> what's the room-temperature ML-estimated a lattice parameter of YbB2Os3 (#191)?
4.640 Å
> what's the room-temperature ML-estimated a lattice parameter of Ti4Co2N (Fd-3m)?
9.47 Å
> what's the room-temperature ML-estimated a lattice parameter of Nb0.7Cr2.3 (#227)?
6.59 Å
> what's the room-temperature ML-estimated a lattice parameter of Rb2LiYbF6 (#225)?
6.83 Å